These calculated values have been blurred a little, so none is exact

wurtzite AlN, nearest-neighbour configuration of the O-on-N substitution and a vacant N site; approximate HSE06; binding energy (positive if they attract) (O_N(-1) + v_N(-1) → O_N–v_N(-2)): 1.5 eV
ferroelectric orthorhombic HfO2, complex of Mg substituting for Hf and a Si atom occupying a Hf site; approximate HSE06 (remark: the host may rearrange around Mg_Hf–Si_Hf(0); the host may rearrange around Mg_Hf(0)); binding energy of the 0 complex: 1.41 eV
alpha-quartz GeO2 [P3121], nearest-neighbor pair of yttrium replacing a germanium atom and hafnium on the germanium site; approximate HSE06 (remark: Hf_Ge–Y_Ge(0) is lower with its parts further apart; the host may rearrange around Hf_Ge–Y_Ge(+1); a lower state of Hf_Ge–Y_Ge(+1) may be missing); ε(+1/0) above the valence band maximum: 1.22 eV
beta-Ga2O3, nearest-neighbour pair of Ti at a site normally held by Ga and substitutional C on the O site; approximate HSE06; association energy for C_O(-1) + Ti_Ga(0) → C_O–Ti_Ga(-1): 0.28 eV
fcc Rh, vacancy-mediated Cu_Rh (V_Rh partner); approximate r2SCAN; kinetic barrier to long-range diffusion (in all three dimensions): 1.85 eV
zinc-blende ZnS, 0 state of interstitially diffusing Pd; approximate HSE06; migration enthalpy (in all three dimensions): 1.03 eV
hafnon, HfSiO4, P at a site normally held by Si and a single Hf vacancy on neighbouring sites; approximate HSE06 (remark: P_Si–v_Hf can rearrange into a lower defect); -1/-3 charge-state transition energy above the VBM: 1.85 eV
monoclinic ZrO2, Nb_Zr-Y_Zr complex; approximate HSE06; location of ε(-1/-2) above the valence band edge: 5.18 eV
bixbyite Sc2O3, nitrogen in place of one oxygen atom paired with a H_i interstitial; approximate HSE06; energy lowering upon pairing, N_O(-1) + H_i(+1) → N_O–H_i(0): 1.84 eV
Cu2O, interstitially diffusing Ca in the +2 charge state, cuprite; approximate HSE06; hopping barrier for long-range diffusion (in all three dimensions): 0.17 eV
silicon, Ge on Si's site next to Zn on Si's site; approximate HSE06; +1/0 level, VBM-referenced: -0.4 eV
bulk 2H-MoS2, 0 state of interstitial O atoms; approximate HSE06; diffusion barrier (within the (0 0 1) plane): 2.18 eV
alpha-quartz SiO2 [P3221], complex of B at a site normally held by Si and one F atom in an interstitial position at nearest-neighbour separation; approximate HSE06 (remark: B_Si–F_i(0) can rearrange into a lower defect; B_Si–F_i can rearrange into a lower defect; F_i can rearrange into a lower defect); pair binding energy (B_Si(0) + F_i(0) → B_Si–F_i(0)): 2.53 eV
ZB GaAs, Se replacing an As atom beside Cu at a Ga site; approximate HSE06; energy released by the reaction Cu_Ga(-1) + Se_As(+1) → Cu_Ga–Se_As(0): 0.66 eV
4H-SiC, complex of one Ge atom in place of a host Si atom and the Ga_Si substitutional defect at nearest-neighbour separation; approximate HSE06; neutral binding energy: 0.02 eV
Hf0.5Zr0.5O2 in hafnia's polar orthorhombic form, with Hf and Zr in alternate (001) planes, missing hafnium atom; approximate HSE06 (remark: the host may rearrange around v_Hf(-1); v_Hf can rearrange into a lower defect); -1/-2 thermodynamic level below the CBM: 3.24 eV